| formula | space group | functional | heat of formation [eV atom⁻¹] |
|---|---|---|---|
| orthorhombic AgSm2CsSe4 | Cmcm | ML-r2SCAN+rVV10 | -1.76 |
| CrNi12Pt3 | P4/mmm | ML-DFT (r2SCAN) | -0.04 |
| cubic V63KN64 | Fm-3m | ML-DFT (r2SCAN) | -1.18 |
| orthorhombic Ga4V2Zr3 | Pnma | ML-DFT (r2SCAN) | -0.58 |
| Dy5Y2Fe3B5 | P4/nmm | ML-optB86b-vdW | -0.36 |
| La6Mg23Tl6Te4 | Pm-3m | ML-DFT (r2SCAN) | -0.45 |
| monoclinic SnAgTlS3 | P21/m | ML-DFT (r2SCAN) | -0.39 |
| hexagonal U9Ti3Si5Sn10 | P63/mcm | ML-DFT (r2SCAN) | -0.45 |
| tetragonal AuPdHf2 | P4/mmm | ML-DFT (r2SCAN) | -0.53 |
| tetragonal Pt2AlTi4Mg6 | I4/mmm | ML-DFT (r2SCAN) | -0.39 |
| SrAl2Te2Se2 | C2 | ML-r2SCAN+rVV10 | -1.19 |
| orthorhombic Ni34Y3La | Fmmm | ML-DFT (r2SCAN) | -0.14 |
| MnRuCoY | F-43m | ML-DFT (r2SCAN) | -0.07 |
| cubic thallium monoselenide | Fm-3m | ML-DFT (r2SCAN) | -0.31 |
| monoclinic InHgAgS3 | Cm | ML-DFT (r2SCAN) | -0.44 |
| tetragonal InPtRhMg | P-42m | ML-DFT (r2SCAN) | -0.67 |
| monoclinic ordered In0.5Ga0.5S | P2/m | ML-r2SCAN+rVV10 | -0.73 |
| orthorhombic NbTi9Zr4Hf3Y3 | Imm2 | ML-DFT (r2SCAN) | 0.09 |
| tetragonal Al6IrBa | P4/mmm | ML-DFT (r2SCAN) | -0.46 |
| MoAgSi2 | P4/nmm | ML-DFT (r2SCAN) | -0.13 |
| trigonal PtPd9Ga6Ca2Sr6 | P-3m1 | ML-DFT (r2SCAN) | -0.73 |
| Y2Ni4Ge5 | Fmmm | ML-DFT (r2SCAN) | -0.54 |
| monoclinic TiY2AlN4 | P2/m | ML-DFT (r2SCAN) | -1.66 |
| hexagonal Al3CrZr2 | P63/mmc | ML-DFT (r2SCAN) | -0.48 |
| MgBe7Ge8P16 | P-4 | ML-LAK | -0.30 |
| monoclinic RhLi2H3 | C2/m | ML-DFT (r2SCAN) | -0.42 |
| triclinic SiGe2Rh3 | P1 | ML-DFT (r2SCAN) | -0.57 |
| rhombohedral Si4ZrN5 | R-3m | ML-DFT (r2SCAN) | -1.12 |
| monoclinic AsInSe2 | P21/c | ML-hybrid DFT (HSE06) | -0.37 |
| monoclinic V5Mn6BC6 | C2/m | ML-DFT (r2SCAN) | -0.35 |
| rhombohedral ordered Rb0.5Na0.5BCl4 | R-3m | ML-r2SCAN+rVV10 | -1.56 |
| monoclinic Cu7InBaAs2S9 | Cc | ML-rev-vdW-DF2 | -0.46 |